Neural-network predictions (not simulated directly):

At the ML-r²SCAN+rVV10 level, amorphous B37N30H33 at 3.429 g/cm³ (remark: a learned potential made the glass) shows a Young's modulus of 637 GPa.
According to ML-r²SCAN+rVV10, amorphous Hf46Ti39Zr15 oxide (remark: a learned potential made the glass) has a Young's modulus of 137 GPa.
According to ML-r2SCAN, a-Zr–W–N (40 at.% Zr, 16 at.% W and 44 at.% N) (remark: a learned potential made the glass; the modulus is about 15% above a fully relaxed glass's) has a Young's modulus of 195 GPa.
At the ML-r2SCAN level, a-Cr–Mo–N (60 at.% Cr, 25 at.% Mo and 15 at.% N) (remark: a learned potential made the glass; the modulus is about 15% above a fully relaxed glass's) shows a Young's modulus of 157 GPa.
According to ML-r2SCAN, Ta–Si–C metallic glass (64 at.% Ta, 29 at.% Si and 7 at.% C) (remark: a learned potential made the glass; the modulus is about 15% above a fully relaxed glass's) has a Young's modulus of 206 GPa.
According to ML-r²SCAN+rVV10, a-La–Ge–Se (22 at.% La, 31 at.% Ge and 47 at.% Se) (remark: a learned potential made the glass) has a Young's modulus of 37.5 GPa.
According to ML-r²SCAN+rVV10, a-Ga0.66Sn0.28W0.06Ox (remark: a learned potential made the glass) has a Young's modulus of 118 GPa.
According to ML-r²SCAN+rVV10, a-Zn0.64Hf0.19In0.17Ox (remark: a learned potential made the glass) has a Young's modulus of 104 GPa.
At the ML-r²SCAN+rVV10 level, a-Bi0.67Nb0.33Ox (remark: a learned potential made the glass) shows a Young's modulus of 53 GPa.
At the ML-r²SCAN+rVV10 level, amorphous Ni78Al22 oxide (remark: a learned potential made the glass) shows a Young's modulus of 115 GPa.
According to ML-r²SCAN+rVV10, a-Hf0.45Ta0.3Ge0.25Ox (remark: a learned potential made the glass) has a Young's modulus of 103 GPa.
At the ML-r²SCAN+rVV10 level, amorphous Si33Hf25La23Cu19 oxide (remark: a learned potential made the glass) shows a Young's modulus of 88 GPa.
At the ML-r²SCAN+rVV10 level, a-Sr0.51B0.49Ox (remark: a learned potential made the glass) shows a Young's modulus of 52.5 GPa.
According to ML-r²SCAN+rVV10, a-Si0.42Y0.33B0.18Li0.07Ox (remark: a learned potential made the glass) has a Young's modulus of 79 GPa.
According to ML-r²SCAN+rVV10, amorphous W36Ta33Si27Al4 oxide (remark: a learned potential made the glass) has a Young's modulus of 52.0 GPa.
At the ML-r²SCAN+rVV10 level, a-Ga–H (89 at.% Ga and 11 at.% H, 2.424 g/cc) (remark: a learned potential made the glass) shows a Young's modulus of 91 GPa.